Estimates, from a fitted model

For each compound: ML-estimated transverse velocity [km s⁻¹]; ML-estimated Youngs modulus [gigapascals]
Sb0.37Ru0.63 2.53 190
Nb<sub>2</sub>OS 3.59 240
CrGeO<sub>3</sub> 3.70 180
Ho6W0.3Mo0.7O12 2.97 180
Ca0.15Sm0.85 1.62 37
ErW<sub>2</sub> 2.17 190
BiFeSSe 1.81 56
Ta2Ni0.6Pd0.4Se6 1.72 55